Estimates from a network trained on simulations for real and hypothetical materials (not calculations):

1. amorphous Zr45Hf41Ti8Lu6 oxide: ML-r2SCAN+rVV10 (remark: a learned potential made the glass) mean coordination of the cations 6.42
2. amorphous Ti₀.₇₁Hf₀.₁₆Ba₀.₁₃O₁.₈₇: ML-r2SCAN+rVV10 (remark: a learned potential made the glass) mean coordination of the cations 6.19
3. amorphous Zn₀.₆₈Hf₀.₃₂O₁.₃₂: ML-r2SCAN+rVV10 (remark: a learned potential made the glass) mean coordination of the cations 4.84
4. amorphous Nb₀.₆₂Si₀.₁₈Ti₀.₁₅Ge₀.₀₅O₂.₃₁: ML-r2SCAN+rVV10 (remark: a learned potential made the glass) mean coordination of the cations 5.13
5. amorphous Hf₀.₅₂Y₀.₁₈Zr₀.₁₆Si₀.₁₄O₁.₉₁: ML-r2SCAN+rVV10 (remark: a learned potential made the glass) mean coordination of the cations 6.12
6. amorphous Ti₀.₅₆Lu₀.₄₄O₁.₇₈: ML-r2SCAN+rVV10 (remark: a learned potential made the glass) mean coordination of the cations 6.00
7. amorphous Al₀.₆Si₀.₂₇Ti₀.₁₃O₁.₇: ML-r2SCAN+rVV10 (remark: a learned potential made the glass) mean coordination of the cations 4.49
8. amorphous Si₀.₄Mg₀.₃₈La₀.₂₂O₁.₅₁: ML-r2SCAN+rVV10 (remark: a learned potential made the glass) mean coordination of the cations 5.04
9. amorphous Al₀.₆₈Hf₀.₂₃La₀.₀₉O₁.₆₁₅: ML-r2SCAN+rVV10 (remark: a learned potential made the glass) mean coordination of the cations 5.21
10. amorphous W₀.₆₃B₀.₂Ca₀.₁₇O₂.₃₆: ML-r2SCAN+rVV10 (remark: a learned potential made the glass) mean coordination of the cations 5.01
11. amorphous HfLaOxNy (Hf:La = 79:21, O:N = 50:50): ML-r2SCAN+rVV10 (remark: a learned potential made the glass) mean coordination of the cations 5.88
12. amorphous Si₀.₅₄Sr₀.₃₇Ca₀.₀₉O₁.₅₄: ML-r2SCAN+rVV10 (remark: a learned potential made the glass) mean coordination of the cations 5.24
13. amorphous Al₀.₅₃Mg₀.₁₉Si₀.₂Ca₀.₀₈O₁.₄₆₅: ML-r2SCAN+rVV10 (remark: a learned potential made the glass) mean coordination of the cations 4.55
14. amorphous Y₀.₅₆Al₀.₂₄Pb₀.₂O₁.₄: ML-r2SCAN+rVV10 (remark: a learned potential made the glass) mean coordination of the cations 5.37
15. amorphous Nb81La12Ga7 oxide: ML-r2SCAN+rVV10 (remark: a learned potential made the glass) mean coordination of the cations 5.73
16. amorphous W₀.₄₅Te₀.₃₆Bi₀.₁₉O₂.₃₅₅: ML-r2SCAN+rVV10 (remark: a learned potential made the glass) mean coordination of the cations 4.97